Calculated results with some random noise added

Compound & Space group & System & Functional & Remark & Association energy (energy cost of separating the pair) for La$_{Hf}^{×}$ + Mg$_{Hf}^{×}$ -> (La$_{Hf}$-Mg$_{Hf}$)$^{×}$ [eV] \\
\hline
monoclinic hafnium oxide & P2$_1$/c & Mg-La pair (Mg$_{Hf}$–La$_{Hf}$) & approximate HSE06 & the host may rearrange around La_Hf–Mg_Hf(0) & 0.69 \\